Approximate values from a learned model for materials that may not exist

orthorhombic Ca-Pd-Ga compound CaPdGa2 [Cmcm] by ML-r²SCAN+rVV10 => elastic constant (C12) 46 GPa
monoclinic Ba-Ag-Al compound Ba3Ag4Al2 [C2/m] by ML-r²SCAN => states at the Fermi level 0.589 per eV per atom
monoclinic Y4BeBr5 (yttrium beryllium bromide) [C2/m] by ML-r²SCAN+rVV10 => lowest plasma frequency 0.84 eV
monoclinic LaSn2NbN4 (lanthanum tin niobium nitride) [P21/m] by ML-r²SCAN => cohesive energy 5.30 eV/atom
tetragonal Co-Al compound Co5Al3 [P4/mmm] by ML-r²SCAN => absorption of a small sphere in water (700 to 1350 nm) 6.73 μm²/μm³
CaCo2O4 [Pnma], Pt on Co's site, in the growth that favours it most by ML-r²SCAN with HSE06 band edges (remark: further charges may be stable) => formation energy with Fermi level at valence band top (charge +1) -0.43 eV
monoclinic BaIn2P2 (barium indium phosphide) [P21/c] by ML-HSE06 => reflectance below the gap 0.273
tetragonal Sr2ZnN2 (strontium zinc nitride) [I4/mmm], neutral nitrogen vacancy defect (Vac(N)) by ML-r²SCAN => change of the net moment by a vacancy 0.004 μB